Estimated by a model fitted to DFT

- Cu2O in Pn-3m, Ag on Cu's site next to N on O's site: surrogate DFT-HSE06 complex binding energy ((Ag_Cu–N_O)⁻ from Ag_Cu⁰ + N_O⁻, isolated defects minus complex) -0.01 eV
- cassiterite (SnO₂), complex of Nb replacing Sn and Na replacing Sn (NbSn–NaSn): ML-predicted DFT-HSE06 (remark: shallow levels aren't counted) E(+/0) - E_VBM 0.37 eV
- wurtzite ZnO in P6₃mc, no. 186, complex of Zr replacing Zn and N replacing O (ZrZn–NO): ML-estimated DFT-HSE06 complex binding energy ((N_O–Zr_Zn)⁺ from N_O⁻ + Zr_Zn²⁺, isolated defects minus complex) 1.47 eV
- cubic BN, complex of a C interstitial and Ti replacing B (Cᵢ–Ti_B): estimated DFT-HSE06 complex binding energy (neutral pair from neutral constituents, isolated defects minus complex) 2.2 eV
- antiferrodistortive SrTiO₃, complex of Sc replacing Sr and Ga replacing Sr (ScSr–GaSr): ML-predicted DFT-HSE06 complex binding energy ((Ga_Sr–Sc_Sr)²⁺ from Ga_Sr⁺ + Sc_Sr⁺, isolated defects minus complex) 0.03 eV
- tungstenite (WS₂) in P6₃/mmc, no. 194, complex of a N interstitial and Ti replacing W (Nᵢ–Ti_W): ML-DFT-HSE06 (remark: shallow levels aren't counted) E(0/−) - E_VBM 0.37 eV
- monoclinic Ga₂O₃, complex of Ta replacing Ga and Sn replacing Ga (TaGa–SnGa): ML-DFT-HSE06 complex binding energy ((Sn_Ga–Ta_Ga)⁺ from Sn_Ga⁺ + Ta_Ga⁰, isolated defects minus complex) 0.04 eV
- zinc-blende GaSb in F4̄3m, no. 216, complex of a vacant Sb site and C replacing Ga (VSb–CGa): ML-estimated DFT-HSE06 complex binding energy (neutral pair from neutral constituents, isolated defects minus complex) 1.32 eV
- polar orthorhombic HfO₂ in Pca2₁, no. 29, diffusion of interstitial P, charge state +3: ML-estimated DFT-HSE06 migration barrier 1.93 eV
- rutile GeO₂ in P4₂/mnm, no. 136, complex of a Mn interstitial and Al replacing Ge (Mnᵢ–Al_Ge): ML-DFT-HSE06 complex binding energy ((Al_Ge–Mnᵢ)⁻ from Al_Ge⁻ + Mnᵢ⁰, isolated defects minus complex) 0.23 eV
- monoclinic ZrO₂ in P2₁/c, no. 14, complex of a native O interstitial and La replacing Zr (Oᵢ–La_Zr): ML-predicted DFT-HSE06 (remark: shallow levels aren't counted) E(−/3−) - E_VBM 2.65 eV
- wurtzite GaN in P6₃mc, no. 186, complex of a Ni interstitial and Si replacing Ga (Niᵢ–Si_Ga): surrogate DFT-HSE06 (remark: shallow levels aren't counted) E(3+/2+) - E_VBM 0.19 eV
- 3C-SiC, complex of an O interstitial and B replacing C (Oᵢ–B_C): ML-predicted DFT-HSE06 complex binding energy ((B_C–Oᵢ)²⁺ from B_C⁺ + Oᵢ⁺, isolated defects minus complex) 2.53 eV
- diamond cubic Si, complex of a Co interstitial and a C interstitial (Coᵢ–Cᵢ): ML-DFT-HSE06 complex binding energy ((Cᵢ–Coᵢ)⁺ from Cᵢ⁰ + Coᵢ⁺, isolated defects minus complex) 0.99 eV
- rutile TiO₂ in P4₂/mnm, no. 136, complex of Se replacing O and Fe replacing Ti (SeO–FeTi): ML-predicted DFT-HSE06 complex binding energy ((Fe_Ti–Se_O)⁻ from Fe_Ti⁻ + Se_O⁰, isolated defects minus complex) 0.21 eV
- bixbyite In₂O₃, complex of Ga replacing In and Fe replacing In (GaIn–FeIn): surrogate DFT-HSE06 (remark: shallow levels aren't counted) E(0/−) - E_VBM 2.5 eV
- beta-Si₃N₄, complex of a K interstitial and Ge replacing Si (Kᵢ–Ge_Si): ML-estimated DFT-HSE06 (remark: shallow levels aren't counted) E(−/3−) - E_VBM 5.77 eV
- α-Al₂O₃, complex of Sn replacing Al and C replacing Al (SnAl–CAl): estimated DFT-HSE06 complex binding energy ((C_Al–Sn_Al)⁴⁻ from C_Al³⁻ + Sn_Al⁻, isolated defects minus complex) 1.8 eV
- hexagonal La₂O₃ in P3̄m1, no. 164, Va_La-mediated Re_La diffusion, charge state +1: ML-predicted DFT-HSE06 migration barrier 2.4 eV
- B1 MgO, complex of a vacant O site and F replacing O (VO–FO): estimated DFT-HSE06 (remark: shallow levels aren't counted) E(+/0) - E_VBM 6.43 eV
- α-quartz SiO₂ in P3₂21, no. 154, diffusion of interstitial vanadium, charge state +1: ML-predicted DFT-r2SCAN migration barrier 0.72 eV
- zinc-blende AlAs in F-43m, vacancy of Al next to a vacancy of Al: ML-predicted DFT-HSE06 complex binding energy ((Va_Al–Va_Al)²⁻ from Va_Al⁻ + Va_Al⁻, isolated defects minus complex) 0.65 eV
- zinc-blende GaP in F4̄3m, no. 216, diffusion of interstitial Ge, charge state +2: surrogate DFT-r2SCAN migration barrier 1.36 eV
- 2H-WSe2 in P63/mmc, Hf on W's site next to Zn on W's site: surrogate DFT-HSE06 complex binding energy ((Hf_W–Zn_W)²⁻ from Hf_W⁻ + Zn_W⁻, isolated defects minus complex) 0.35 eV
- diamond-cubic Ge in Fd-3m, Au on Ge's site next to Zn on Ge's site: ML-DFT-HSE06 complex binding energy ((Au_Ge–Zn_Ge)⁰ from Au_Ge⁰ + Zn_Ge²⁻ + 2 h⁺, isolated defects minus complex) 0.98 eV
- HfZrO₄ in Pc, no. 7, complex of a Na interstitial and Lu replacing Zr (Naᵢ–Lu_Zr), ordered mixed crystal: ML-estimated DFT-HSE06 complex binding energy (Fermi level at the host's own trapped hole's level, isolated defects minus complex) 0.01 eV
- orthorhombic NiSi in Pnma, no. 62, Va_Ni-mediated N_Ni diffusion: ML-estimated DFT-r2SCAN migration barrier 2.18 eV
- zinc-blende InP, complex of Hf replacing In and Ga replacing In (HfIn–GaIn): estimated DFT-HSE06 complex binding energy (Fermi energy at the valence band edge, isolated defects minus complex) -0.01 eV
- InGaZnO₄ in P2/m, no. 10, complex of Y replacing In and Sc replacing Ga (YIn–ScGa), ordered mixed crystal: ML-predicted DFT-HSE06 complex binding energy (Fermi energy at the valence band edge, isolated defects minus complex) 0.06 eV
- wurtzite AlN in P6₃mc, no. 186, diffusion of interstitial Ta, charge state 0: surrogate DFT-r2SCAN migration barrier 1.66 eV
- ZrSiO₄ in I4₁/amd, no. 141, complex of C replacing O and Ag replacing Zr (CO–AgZr): ML-predicted DFT-HSE06 complex binding energy ((Ag_Zr–C_O)²⁺ from Ag_Zr²⁻ + C_O⁴⁺, isolated defects minus complex) 4.92 eV
- sphalerite ZnSe, complex of a Mn interstitial and F replacing Se (Mnᵢ–F_Se): ML-estimated DFT-HSE06 (remark: shallow levels aren't counted) E_CBM - E(3+/2+) 2.31 eV